Formula  Symmetry  Case  Functional  Remark  Transition level above valence band (+1/0) [eV]
Zn3NiO4  Cm, monoclinic  F atom occupying an O lattice site  ML-HSE06  further charges may be stable  2.11
lanthanum zinc titanate (La2ZnTiO6)  P21/c, monoclinic  Cr atom occupying a Ti lattice site  ML-r2SCAN with HSE06 band edges  further charges may be stable  1.42
Sr3MoO6  R-3  interstitial Mo  ML-r2SCAN with HSE06 band edges  further charges may be stable  3.63
VCaBa2P7  I-42d, tetragonal  Al atom occupying a Ba lattice site  ML-r2SCAN+rVV10 with HSE06 band edges  further charges may be stable  0.86
Rb2PaP2O8  P-3, trigonal  Rb self-interstitial  ML-r2SCAN with HSE06 band edges  further charges may be stable  3.12
calcium selenide (CaSe)  Fm-3m, cubic  Li atom occupying a Ca lattice site  ML-r2SCAN+rVV10 with HSE06 band edges  further charges may be stable  0.03
ordered Mg0.75Hg0.25Te  P-43m, cubic  Al atom occupying a Mg lattice site  ML-r2SCAN with HSE06 band edges  further charges may be stable  1.98
Al3AuAs2S2  P-4m2, tetragonal  S-on-As antisite  ML-DD-RSH-CAM  further charges may be stable  1.95